Surrogate-model predictions for real and hypothetical materials (not simulated directly).

Aluminum replacing silicon (Al$_{\mathrm{Si}}$) in ordered TiPtSn$_{0.5}$Si$_{0.5}$ [Pm, No. 6] (in the growth limit that most favours this defect) was studied in ML-r2SCAN with HSE06 band edges (remark: further charges may be stable), where its formation energy with Fermi level in mid gap equals -0.31 eV. Within ML-DFT-HSE06, PtTe2Cl6 [P-1] is found to have a predicted band gap of 2.52 eV. GaAl3P4 [P-43m] (at 300 K) was studied in ML-r2SCAN+rVV10, where its isotopically pure lattice thermal conductivity equals 52 W/(m K). Li$_2$S$_2$Se$_2$U [C2/m, No. 12] was studied in ML-DFT-r2SCAN, where its electron effective mass equals 8.0 m_e. Within ML-DFT-r2SCAN, O$_8$RuTi$_3$ [Pmmm, No. 47] is found to have a bulk modulus of 242 GPa. ordered Ba$_{0.5}$Ca$_{0.5}$AuP [P-3m1, No. 164] was studied in ML-DFT-r2SCAN, where its formation energy equals -1.03 eV/atom. Within ML-DFT-r2SCAN, Ba$_2$O$_6$RuTm [P2$_1$/c, No. 14] (remark: without LO-TO splitting) is found to have a highest zone-center phonon of 775 cm-1. the interface of InGaP (In content 12.5%) with GaAs$_{0.4375}$P$_{0.4375}$Sb$_{0.125}$, strained to GaP (001) was studied in ML-HSE06 + spin-orbit coupling (remark: this method failed a lab check), where its hole barrier from the first layer into the second equals -0.66 eV. Within ML-r2SCAN+rVV10, Br$_4$CsRbZn [P2$_1$/m, No. 11] is found to have an electron effective mass of 0.37 m_e. Within ML-DFT-r2SCAN, a (211)-oriented surface of Ba$_6$GaMo [Fm-3m, No. 225] is found to have a surface energy of 0.37 J/m2. Ca$_3$GaSb$_3$ [P2$_1$/c, No. 14] was studied in ML-DFT-r2SCAN, where its bulk modulus equals 38.5 GPa. Ag$_2$Hg$_7$I$_6$P$_8$ [C2/m, No. 12] was studied in ML-r2SCAN+rVV10, where its hole mass equals 0.83 m_e.